Zn3PtO2(BO3)2 [C2/m] | ML-r2SCAN+U | n-type DOS effective mass 7.4 m0
Na7Ti3PAu2O15 [P21/c] | ML-r²SCAN | n-type DOS effective mass 4.7 m0
BaLaNdGeO₆ [F4̄3m] | ML-r2SCAN+U | n-type DOS effective mass 2.08 m0
CoScO₃ [Pnma] | ML-r2SCAN+U | n-type DOS effective mass 3.6 m0